* AcFI2 in P63/mmc: ML-r²SCAN+rVV10 hole effective mass m<sub>h</sub>* 1.66 mₑ
* amorphous Ge–Sb–S (16 at.% Ge, 47 at.% Sb and 37 at.% S): ML-r²SCAN+rVV10 (remark: a learned potential made the glass) per-atom formation energy -0.07 eV atom⁻¹